Q: What does ML-r2SCAN give for the (110) surface plane of Ni4Ta3W2 (P4/mmm)?
A: The surface energy γ is 2.78 J/m^2.

Task: estimate the ML-HSE06 + spin-orbit coupling result for an AlP/In0.0625Ga0.9375As0.75P0.25 heterostructure (substrate: GaAs0.5P0.5(110)) (remark: this method failed a lab check).
Answer: conduction-band edge of In0.0625Ga0.9375As0.75P0.25 above that of AlP 0.43 eV

Task: estimate the ML-r2SCAN+rVV10 with HSE06 band edges result for the CaO (001) (rock salt structure)/Ta (110) interface.
Answer: electron barrier height 1.22 eV

Task: estimate the ML-r2SCAN and r2SCAN+rVV10 result for AlHgInSeTe3 (P1).
Answer: static k value 12.8